formula, symmetry, case, theory, remark, result
WIr on top of Ge(100), -, -, ML-r²SCAN with HSE06 band edges, this method failed a lab check, φBn 0.6 eV
ZnFe12Si12, "Pmmm, #47", -, ML-r²SCAN, -, shear modulus 141 GPa
orthorhombic CaAg(010) contact on rhombohedral TeO3(01-12), -, -, ML-r²SCAN+rVV10 with HSE06 band edges, this method failed a lab check, φBn -0.1 eV
"amorphous hafnium aluminum zirconium oxide (Al/(Hf+Al+Zr) = 0.26, Zr/(Hf+Al+Zr) = 0.25)", -, -, ML-r²SCAN, a learned potential made the glass, static relative permittivity 18
Sm4GaB3S12, "Pna21, #33", at 300 K, ML-r²SCAN, -, kL (no isotope scattering) 1.2 W/(m·K)
pyrochlore-type PTO, -, -, ML-HSE06, -, estimated bandgap energy 2.9 eV
Ba0.5Sr0.5ZrO3/Sr0.5Pb0.5TiO3 on SrTiO3(001), -, -, an ML model of a dielectric-dependent hybrid with spin–orbit coupling, this method failed a lab check, conduction band offset Ec(Sr0.5Pb0.5TiO3) − Ec(Ba0.5Sr0.5ZrO3) -1.5 eV
a-Nb2O5–InGaP2 interface, -, -, ML-r²SCAN with hybrid band edges, a learned potential made the glass; this method failed a lab check, conduction band offset (Nb2O5 minus InGaP2) 0.6 eV
FrHg5Cl11, C2/m, -, ML-HSE06, -, estimated bandgap energy 3.8 eV
amorphous Si70Mg22Sc8 oxynitride with 21% N, -, -, ML-HSE06, a learned potential made the glass, estimated bandgap with tail states 4.5 eV
monolayer BiOCl in contact with ZrTe2, -, -, ML-r²SCAN+rVV10, -, unrelaxed W_sep 0.2 J/m^2
HgCd2Te2Se, "Cmc21, #36", F_Te, ML-DD-RSH-CAM, further charges may be stable, (0/-1) charge transition level above the VBM 1.2 eV
Ta4V6Cr5Pt40, Iba2, -, ML-r²SCAN, -, estimated bandgap energy 0.0 eV
ZnP2, P43212, Se on P's site, ML-r²SCAN with HSE06 band edges, further charges may be stable, (+1/0) charge transition level above the VBM 1.6 eV
"a-SiO2/(Zr,V)Ox/a-HfO2 (Zr:V = 50:50 in the interlayer)", -, -, ML-r²SCAN, a learned potential made the glass; this method failed a lab check; the HfO2 is largely crystalline, threshold-voltage change (ΔVTH) -0.16 V
amorphous Si76Y18Ta6 oxide, -, -, ML-r²SCAN, a learned potential made the glass, formation energy per atom (ΔEf) -3.1 eV/atom
"amorphous tantalum tungsten germanium tin oxide (W/(Ta+W+Ge+Sn) = 0.26, Ge/(Ta+W+Ge+Sn) = 0.21, Sn/(Ta+W+Ge+Sn) = 0.09)", -, -, ML-r²SCAN, a learned potential made the glass, static relative permittivity 12
Sr3MnSn2O9, "P21, #4", at 300 K, ML-r²SCAN+U, -, kL (no isotope scattering) 2.9 W/(m·K)
PdN, "Pm-3m, #221", "neutral Vac_N, N-rich", ML-r²SCAN, -, formation energy E_f -0.6 eV
gallium beta-alumina (GaAl11O17), -, -, ML-r²SCAN, -, hole effective mass mh* 5 m_e
"β-AlxIn1−xGaO3 (x = 0.75)/β-(GaxIn1−x)2O3 (x = 0.75), strained to β-Al1.25In0.5Ga0.25O3 (001)", -, -, an ML model of a dielectric-dependent hybrid with spin–orbit coupling, this method failed a lab check, conduction band offset Ec(β-Ga1.5In0.5O3) − Ec(β-Al0.75In0.25GaO3) -0.7 eV
AgScSe2, "R3m, #160", -, "ML-HSE06 with spin-orbit coupling where it matters, over all directions", -, effective mass of electrons 0.7 m_e
BaTc2B2, P4/m, (120) surface, ML-r²SCAN, -, E_surf 1.1 J/m^2
Sr3AlGaSn2, "Imm2, #44", -, ML-r²SCAN, -, incompressibility 40 GPa